## HfGa₃ on top of InAlP₂(110)
ML-r2SCAN results
interfacial energy σ: 0.86 J m-2